Every entry in this file is a machine-learned estimate of what the listed functional would return, not a calculated or measured result. Some random noise has been added.

Checked the surrogate r2SCAN segregation energy (negative when the best interface site is more stable than a site inside the semiconductor) for substitutional bismuth at the interface between TiPt₃ and Si(001) (remark: an idealized interface) and got -0.7 eV.
The pairwise binding energy for a defect pair in monolayer MoSe₂ with one sulfur atom adsorbed on the sheet next to one tungsten atom adsorbed on the sheet (remark: all defects neutral), according to surrogate HSE06, is about 2.2 eV.
The table lists the surrogate HSE06 binding energy (positive if they attract) (between neutral defects) for the Ta-vacancy pair (Ta_Sn–V_O) in α-tin monoxide as 0.0 eV.
Going by surrogate HSE06, the binding energy (positive = bound) for neutral pair from neutral constituents for Ru at an interstitial site next to Al at a substitutional site (Ru(i)–Al(Si)) in diamond cubic Si should be about 1.7 eV.
Next is the Ni(111)/KTaO₃(110) interface with 1.1e15 atoms/cm² of chlorine (remark: this method failed a lab check: a work of adhesion's change between two substrates), where surrogate r²SCAN+rVV10 puts the work of separation at 0.7 J/m2.
The surrogate r2SCAN number for the relaxed separation work (lower of the values for leaving the impurity on the film or on the substrate) of Y₂O₃(110) covered first with oxygen impurities at 1.0e15 cm⁻² and then with TiN(001) (remark: not checked against measurements) is 1.05 J/m2.
Q: What is the surrogate HSE06 binding energy (positive if they attract) (between neutral defects) for a chlorine–niobium defect pair (Cl_i–Nb_Ge) in quartz-type germanium oxide? A: 4.2 eV.
Here the trap binding energy (last interstitial only, all species neutral, positive if trapped) for the InV cluster in diamond-cubic germanium after capturing the S_i defect is given by surrogate HSE06 as about 3.66 eV.
Method: surrogate r2SCAN; property: interfacial segregation energy (energy at the preferred interface site, taking the semiconductor interior as zero); structure: the aluminum interstitial at the ZrGe/Si(111) interface (remark: an idealized interface); value: -1.9 eV.
Surrogate HSE06 | the Pt interstitial adjacent to the Ru interstitial in zinc blende boron nitride | binding energy (positive if they attract) (between neutral defects) | 2.7 eV
